Estimates, from a fitted model

Columns: ML-estimated elastic stiffness constant C44 [GPa]; ML-estimated formation energy [eV/atom]; ML-estimated Debye temperature [K]; ML-estimated tensile modulus [GPa]; ML-estimated volume per atom [Å³]
CdNaF$_3$: 17.9 -2.62 326 58 13.73
CsCdSbClF5: 11.0 -2.37 180 28 20.2
SrBaC$_2$S$_6$: 16.0 -1.09 232 34 22.8
molybdenum monocarbide: 246 -0.19 756 546 10.25
AgHgF3: 9.1 -1.39 169 34 14.88
CaIF: 13.2 -3.03 207 36 25.0
Co$_{0.97}$Sn$_{0.03}$: 100 0.00 437 200 11.35
cesium tantalate: 34.7 -2.87 264 100 17.42
Y2FeN5O17: 18.5 -1.19 317 43 12.92
Ni$_2$Fe$_4$GeO$_{10}$: 79 -1.67 560 200 10.17
Sn$_{0.7}$Zr$_{0.3}$Se$_2$: 11.2 -0.74 194 48 25.8
Ca$_5$Sb$_3$O$_{12}$F: 48.8 -2.72 453 130 13.25
GdB2Ni5Ge7: 65 -0.38 381 180 13.78
BaSn2.82In0.18: 20.4 -0.52 184 46 31.8
hexagonal Zn$_2$Si [P6$_3$/mmc]: 48.5 -0.04 394 120 17.18
cubic Ti$_2$Dy$_2$N$_7$ [Fd-3m]: 125 -1.42 563 320 11.07
LiBrO$_3$: 18.0 -0.74 322 48 13.27
NiLa: 20.4 -0.27 170 39 22.9
Tb$_{1.75}$Eu$_{0.25}$Ti$_2$O$_7$: 101 -3.64 528 260 11.87
ZnSb$_2$: 19.9 -0.12 233 63 29.6
Zr$_{0.74}$Y$_{0.26}$O$_{1.909}$: 79 -3.83 556 220 12.12
LaP3: 30.9 -0.95 314 90 21.5
CPb: 43.6 0.92 251 120 18.47
YNi2C2N: 63 -0.44 452 200 11.62
Al$_{0.41}$Pt$_{3.59}$: 93 -0.27 249 200 14.79
Zn$_{0.18}$Mn$_{2.82}$Co: 115 -0.11 441 210 12.33
cubic NiAg [Pm-3m]: 76 0.16 289 120 13.91